Estimates for ideal, clean interfaces

Compound; Theory; W_sep [J m⁻²]
Fm-3m Co2FeAl(100) on R-3c Zr3O(10-11); ML-r2SCAN+rVV10; 4.17
R-3m KHoS2(10-14) on top of F-43m GaAs(110); ML-r2SCAN+rVV10; 0.54